Estimates for ideal, clean interfaces

Within surrogate r2SCAN+rVV10, MoO₃ (100) with a Ta (110) overlayer (remark: this method failed a lab check: a work of adhesion's change between two substrates) is found to have a work of separation of 3.43 J m-2.